Learned estimates of DFT results for materials that may not exist

ML-DFT-r2SCAN predicts that pyrochlore Lu<sub>2</sub>O<sub>7</sub>Sn<sub>2</sub> (300 K) has a k<sub>L</sub> (no isotope scattering) of 2.43 W/(m K). ML-HSE06+D3 predicts that AlBaCu<sub>2</sub> (P-6m2) has a predicted electronic band gap of 0.00 eV. ML-r²SCAN+rVV10 gives P4/mmm TiAlN2(001) [rock salt (100)] on Fd-3m ZrTa(100) [bcc (100)], fit 3 (remark: this method failed a lab check) a work of separation W<sub>sep</sub> of 2.78 J m-2. ML-DFT-r2SCAN gives the InLi<sub>2</sub>Mn(110) surface (F-43m) a work function φ of 3.87 eV.